Machine-learning estimates, not calculations

- monoclinic ZrO2 in P21/c, Re on Zr's site next to interstitial Cl: surrogate HSE06 binding energy (positive if they attract) (Re_Zr(+1) + Cl_i(-1) → Re_Zr–Cl_i(0)) 0.72 eV